## F-43m CdTe (110)/R-3m BaSiF$_6$ (11-20) heterojunction
ML-r2SCAN+rVV10 with HSE06 band edges results
barrier height for holes going from CdTe to BaSiF$_6$: 4.97 eV

## K4BaCaP2O10 in C2/m
ML-DFT-r2SCAN results
hole effective mass: 5.2 m_e

## La0.5Bi0.5ScO3/KTaO3 on La0.5Y0.5ScO3(001)
an ML model of a dielectric-dependent hybrid + SOC results
remark: this method failed a lab check
barrier height for electrons going from La$_{0.5}$Bi$_{0.5}$ScO$_3$ to KTaO$_3$: -1.01 eV

## TaNi$_5$ in F-43m
ML-DFT-r2SCAN results
bulk modulus K: 241 GPa

## BaBi2SnS6 in C2/c
ML-r2SCAN+rVV10 results
bulk modulus K: 41.2 GPa

## CaHfGeO5 in C2/c
ML-DFT-r2SCAN results
electron effective mass m*: 0.47 m_e

## La$_3$V$_3$Al in Cmcm, (021) surface plane
ML-DFT-r2SCAN results
work function: 2.72 eV

## AgNbO3/SrZrO3 on Sr0.5Pb0.5SnO3(001)
an ML model of a dielectric-dependent hybrid + SOC results
remark: this method failed a lab check
barrier height for holes going from AgNbO$_3$ to SrZrO$_3$: 1.24 eV